ML-r2SCAN+rVV10 gives NaCl·H$_{2}$O (Pmma) an average electron effective mass of 0.4 m0.

ML-r2SCAN predicts that Ca3ReO6 (P21/c) has an average electron effective mass of 2.2 m0.